Estimated by a model fitted to DFT

P-62m TaN(10-11) on I4/mmm TiGa3(112) / surrogate r²SCAN+rVV10 / interfacial work of separation 2.85 J m-2
Pnma Cr3C2(001) on Fm-3m Ir(100) / surrogate r²SCAN+rVV10 / interfacial work of separation 6.65 J m-2